Estimates for ideal, clean interfaces

Calculations on Ag2O(110)/tetragonal PbTiO3(100) with surrogate r2SCAN+rVV10 yield a work of separation (WoS) of 1.7 J/m². With surrogate r2SCAN+rVV10, we obtain for bcc W(110)/NaBr(110) (remark: this method failed a lab check: work of separation) a work of separation (WoS) of 0.57 J/m². Calculations on trigonal Pr2O3(0001)/GaP(111)A with surrogate r2SCAN+rVV10 yield a work of separation (WoS) of 1.43 J/m². With surrogate r2SCAN+rVV10, we obtain for Pm-3m NbRh3(111) on Fm-3m Ir(100) a work of separation (WoS) of 5.58 J/m².